Ca4Bi3S (space group P2/c), (11-1) surface plane by ML-DFT-r2SCAN => ΔE_ads(NH2) at the r²SCAN level -0.52 eV
PdTi4Te8 (space group P-3m1), (02-21) surface by ML-RPBE => RPBE-calculated hydrogen adsorption energy ΔE_H* 0.33 eV
Mg4Ni4SrCr3Pd4 (space group P-43m), (110) surface plane by ML-DFT-r2SCAN => O adsorption energy (r2SCAN) -1.76 eV
NiPd6Bi4Te4 (space group P3m1), (11-20) surface plane by ML-RPBE => RPBE-calculated oxygen adsorption energy ΔE_O* 1.27 eV
Lu2O2(O2) (space group C2/m), (11-1) surface by an ML model of the study of adsorption in HSE06+D4 (starting from r2SCAN's structures) => O adsorption energy (HSE06+D4) 2.54 eV
Ti2Zn2Sb2Pd3Pt3 (space group I4122), (101) surface by ML-RPBE => RPBE-calculated nitrogen adsorption energy ΔE_N* -0.27 eV
MgAl2TiO6 (space group P21/c), (100) surface plane by an ML model of the study of adsorption in HSE06+D4 (starting from r2SCAN's structures) => OH adsorption energy (HSE06+D4) 1.48 eV
Ti5N4 (space group I4/m), (001) surface by ML-DFT-r2SCAN => H adsorption energy (r2SCAN) -0.70 eV
Ca4CuNi2Ru (space group Pmm2), (120) surface plane by ML-DFT-r2SCAN => H adsorption energy (r2SCAN) -0.82 eV
CuS (space group Cmcm), (001) surface plane by ML-DFT-r2SCAN => H adsorption energy (r2SCAN) -0.13 eV
CrRuPd (space group P4/nmm), (001) surface by ML-RPBE => RPBE-calculated oxygen adsorption energy ΔE_O* 1.59 eV
ScPd6ThTe8 (space group Pm-3), (110) surface plane by ML-RPBE => RPBE-calculated oxygen adsorption energy ΔE_O* -0.11 eV
LaHfY2 (space group Cmcm), (010) surface plane by ML-RPBE => ΔE_CO* (RPBE) -2.59 eV
A-type Tm2SiO5, (10-2) surface plane by ML-DFT-r2SCAN => ΔE_ads(OH) at the r²SCAN level 1.46 eV
Cu2GeTe (space group Pmn21), (001) surface plane by ML-RPBE => ΔE_CH3* (RPBE) 0.98 eV
KAu3 (space group Pmmn), (021) surface plane by ML-RPBE => ΔE_OH* (RPBE) 0.17 eV
Y2TiZn (space group P21/m), (103) surface plane by an ML model of the study of adsorption in HSE06+D4 (starting from r2SCAN's structures) => H adsorption energy (HSE06+D4) -1.28 eV
Mg2Ir5GeSc2 (space group P4/mbm), (110) surface plane by ML-DFT-r2SCAN => ΔE_ads(NH3) at the r²SCAN level -1.06 eV
TlYHgTe3 (space group Cmcm), (041) surface by an ML model of the study of adsorption in HSE06 (starting from r2SCAN's structures) => oxygen adsorption energy calculated with the HSE06 hybrid functional 0.99 eV
Cr2BeAl (space group Fm-3m), (110) surface plane by ML-DFT-r2SCAN => ΔE_ads(H2O) at the r²SCAN level -0.71 eV
LaRh2As2 (space group P4/nmm), (001) surface plane by ML-RPBE => ΔE_NH2* (RPBE) -0.34 eV
NiIrIn6 (space group Cmmm), (001) surface plane by ML-BEEF-vdW, on RPBE's structures => adsorption energy ΔE_ads of COOH calculated with the BEEF-vdW functional -0.57 eV
Mo3Fe3C (space group Fd-3m), (111) surface plane by ML-DFT-r2SCAN => ΔE_ads(CH3) at the r²SCAN level -0.22 eV
GdTaO4 (space group Pnna), (001) surface by an ML model of the study of adsorption in HSE06 (starting from r2SCAN's structures) => ΔE_ads(CO) at the HSE06 level -0.31 eV